Surrogate-model predictions

Calculations on the F–Ca complex ($\mathrm{F_{O}}$–$\mathrm{Ca_{Hf}}$) in ZrHfO$_4$ (Pc) (ordered alloy structure) with ML-estimated HSE06 hybrid DFT (remark: shallow levels aren't counted) yield a (-/+) charge transition level above the VBM of 1 eV.